formula  symmetry  functional  imaginary dielectric function ε_2 (interband only) at 0.5 eV
NdCu4Si2  Cmmm  ML-r²SCAN  35.1
Fe3Mg  P4/mmm  ML-r²SCAN  55
Zn12PtAl3  P21/m  ML-r²SCAN  136
CaHo3Ga2Ge10Ir3  P-1  ML-r²SCAN  43.7